These calculated values have been blurred a little, so none is exact.

When S in place of Ge at the interface of GaAs on Ge(001) (1.55×10¹⁴ per cm²) is treated with approximate hybrid DFT (HSE06), the shift of the band offsets (GaAs less Ge) is 0.45 eV.
If you need the transition level above valence band (-1/-2) for Mg on Zr's site next to Nb on Zr's site in monoclinic ZrO2 (P21/c), approximate hybrid DFT (HSE06) gives 4.15 eV.
The approximate hybrid DFT (HSE06) prediction for the binding energy (positive if they attract) (Li_Ga(0) + S_O(+4) → Li_Ga–S_O(+4)) of a nearest-neighbor Li(Ga)–S(O) pair in monoclinic gallium oxide (remark: Li_Ga–S_O(+4) has rearranged away from the named sites; S_O(+4) may not be converged; the host may rearrange around S_O(+4)) is about 6.1 eV.
In the approximate DFT (r2SCAN) description of Ca migration by the vacancy mechanism in Al2O3 (C2/m, θ-phase, on Al's site, paired with a vacancy of Al, charge -4) (remark: r2SCAN's barrier changed by +0.33 eV from the smaller supercell to the larger, so it may not be converged in the cell's size), the migration barrier (along [0 1 0]) is about 2.29 eV.
As for As(0001)/1L SnSe2, the unrelaxed work of separation with approximate r2SCAN+rVV10 comes out at 0.18 J/m².
Approximate r2SCAN+rVV10 | 1T-TaS2/1L Sb2Te3 | unrelaxed work of separation | about 0.10 J/m²
Result for a nearest-neighbor V(Ga)–H(i) pair in β-gallium oxide (remark: the host may rearrange around v_Ga–H_i(+1); v_Ga–H_i can rearrange into a lower defect), approximate hybrid DFT (HSE06) level, transition level below conduction band (+1/-1): about 2.2 eV.
